Machine-learning estimates, not calculations

1. C2/m CoGe(001) on Fm-3m SrS(100): ML-predicted r2SCAN+rVV10 (remark: this method failed a lab check: work of separation) work of interfacial separation 1.34 J m-2
2. Fm-3m Rh(111) on Aea2 Si2CN4(100): ML-predicted r2SCAN+rVV10 (remark: this method failed a lab check: work of separation) work of interfacial separation 1.97 J m-2
3. V2AlC(10-10)/LaCu2(10-10) interface: ML-predicted r2SCAN+rVV10 work of interfacial separation 2.3 J m-2
4. Bi2Ru2O7(111)/Cs2PbCl6(111) interface: ML-predicted r2SCAN+rVV10 (remark: this method failed a lab check: work of separation) work of interfacial separation 1.22 J m-2
5. In(110)/PdSb2(100) interface: ML-predicted r2SCAN+rVV10 work of interfacial separation 1.17 J m-2
6. cubic TaN(100)/PdTe(0001) interface: ML-predicted r2SCAN+rVV10 work of interfacial separation 1.88 J m-2
7. YNi2(100)/Nb3Au(100) interface: ML-predicted r2SCAN+rVV10 work of interfacial separation 4.24 J m-2
8. P6/mmm ThIr5(0001) on P-3m1 Ta2C(0001): ML-predicted r2SCAN+rVV10 work of interfacial separation 6.69 J m-2
9. Pd4S(001)/La2Sn2O7(100) interface: ML-predicted r2SCAN+rVV10 (remark: this method failed a lab check: work of separation) work of interfacial separation 2.01 J m-2
10. Ga(010)/Nb-terminated aluminium diboride-type NbB2(0001): ML-predicted r2SCAN+rVV10 (remark: this method has passed no lab check, and failed one on pairs that react) work of separation (WoS) 3.87 J m-2
11. P6222 NbGe2(10-10) on R-3m KHoS2(10-14): ML-predicted r2SCAN+rVV10 (remark: this method failed a lab check: work of separation) work of interfacial separation 1.11 J m-2
12. In(101)/ErMg(110) interface: ML-predicted r2SCAN+rVV10 work of interfacial separation 2.05 J m-2
13. TiB(101)/Nb3Te(110) interface: ML-predicted r2SCAN+rVV10 work of interfacial separation 4.88 J m-2
14. Fm-3m CoSi2(111) on P63/mmc BaAgP(0001): ML-predicted r2SCAN+rVV10 (remark: this method failed a lab check: work of separation) work of interfacial separation 0.96 J m-2
15. Y(0001)/Mg-terminated aluminium diboride-type MgB2(0001): ML-predicted r2SCAN+rVV10 (remark: this method has passed no lab check, and failed one on pairs that react) work of separation (WoS) 2.04 J m-2
16. HfGeO4(001)/Lu2Ti2O7(100) interface: ML-predicted r2SCAN+rVV10 work of interfacial separation 2.12 J m-2
17. YCu5(11-21)/IrSi(101) interface: ML-predicted r2SCAN+rVV10 work of interfacial separation 3.18 J m-2
18. Pm-3n Mo3Ga(100) on Cmcm HfGe2(010): ML-predicted r2SCAN+rVV10 work of interfacial separation 3.52 J m-2
19. Ge(111)/SrMg2As2(0001) interface: ML-predicted r2SCAN+rVV10 work of interfacial separation 1.19 J m-2
20. Y2C(0001)/GaAs(110) interface: ML-predicted r2SCAN+rVV10 (remark: this method failed a lab check: work of separation) work of interfacial separation 2.14 J m-2
21. CoGa3(100)/Pt(100) interface: ML-predicted r2SCAN+rVV10 work of interfacial separation 4.42 J m-2
22. Pnma Ir2Si(100) on Pnma NdScO3(101): ML-predicted r2SCAN+rVV10 (remark: this method failed a lab check: work of separation) work of interfacial separation 2.26 J m-2
23. Pna21 ZnGeN2(100) on R-3m RbTbSe2(10-11): ML-predicted r2SCAN+rVV10 work of interfacial separation 0.64 J m-2
24. AlInAs2(001) [zincblende (100)]/tetragonal BaTiO3(100) interface: ML-predicted r2SCAN+rVV10 work of interfacial separation 1.19 J m-2
25. InTaO4(010)/Na2PtO2(011) interface: ML-predicted r2SCAN+rVV10 work of interfacial separation 1.23 J m-2
26. P63mc ZnO(11-20) on Pnma SrSnO3(001): ML-predicted r2SCAN+rVV10 work of interfacial separation 1.42 J m-2
27. R-3m PdCoO2(0001) on P-3m1 HfS2(0001): ML-predicted r2SCAN+rVV10 (remark: this method failed a lab check: work of separation) work of interfacial separation 2.18 J m-2
28. Sc3InN(110)/NaI(100) interface: ML-predicted r2SCAN+rVV10 (remark: this method failed a lab check: work of separation) work of interfacial separation 0.55 J m-2
29. AgCuS(110)/FeP2(101) interface: ML-predicted r2SCAN+rVV10 work of interfacial separation 1.33 J m-2
30. P21212 Pd7Se4(010) on Pnma NiSi(001): ML-predicted r2SCAN+rVV10 work of interfacial separation 2.81 J m-2
31. Re(10-10)/BeO(0001)A interface: ML-predicted r2SCAN+rVV10 (remark: this method failed a lab check: work of separation) work of interfacial separation 2.61 J m-2
32. LuS(100)/AlAs(100) interface: ML-predicted r2SCAN+rVV10 (remark: this method failed a lab check: work of separation) work of interfacial separation 1.14 J m-2